Machine-learning estimates, not calculations

Within ML-r2SCAN+rVV10, Cmcm VB(010) on I-43d Y2C3(100) is found to have an ideal work of separation (W$_{sep}$) of 3.5 J/m².
cubic CaF$_{2}$(110) covered by cubic Ac(100) was studied in ML-r2SCAN+rVV10 (remark: this method failed a lab check: work of separation), where its ideal work of separation (W$_{sep}$) equals 0.7 J/m².